crystal, space group, system, method, remark, result
strontium aluminum arsenide (Sr₃Al₃As₅), No. 167, arsenic-on-aluminum antisite (As_Al), ML-DD-RSH-CAM, further charges may be stable, (-/0) defect level above the top of the valence band 1.42 eV
amorphous Ge₅₀Sb₆Se₄₄ (at.%), -, -, ML-r2SCAN+rVV10, a learned potential made the glass, per-atom formation energy -0.07 eV atom⁻¹
LaCu2Zn, P63/mmc, -, ML-r2SCAN, -, B0 76 GPa
Ag, No. 225, isolated La impurity, ML-r2SCAN, -, impurity solution energy relative to its pure element 0.04 eV
CoSi₂ (111) contact to α-In₂Se₃ monolayer (octahedral In down), -, -, ML-r2SCAN+rVV10 with HSE06 band edges, this method failed a lab check, Schottky barrier to the conduction band -0.38 eV
iridium carbide (IrC), No. 45, -, ML-HSE06, -, estimated bandgap 0.00 eV
amorphous (Y₂O₃)₀.₂₁₁(HfO₂)₀.₃₉₅(La₂O₃)₀.₁₅(TiO₂)₀.₂₄₅, -, -, ML-r2SCAN, a learned potential made the glass, static dielectric constant 21.6
lithium phosphide (LiP), No. 10, -, ML-r2SCAN, -, shear modulus 28.7 GPa